These calculated values have been blurred a little, so none is exact

Q: What does approximate r2SCAN give for Ti_Hf with a neighbouring V_Hf [-4] in HfO2 [P21/c] (monoclinic)?
A: The migration energy (along [0 0 1]) is 2.17 eV.